ML-r²SCAN + SOC gives AlTaO4 (I41md) a CB spin-splitting coefficient α of 0.200 eV Å.

ML-r²SCAN predicts that YLiS₂ (R3̄m) has a volumetric mass density of 3.2 g/cc.

ML-r²SCAN predicts that InZnPdRh (Pmmm) has a real part of the relative permittivity at 633 nm of -3.

ML-r²SCAN+U predicts that TiGdO4 (Cm) (at 300 K) has a CV/V of 2.6 MJ/(m³ K).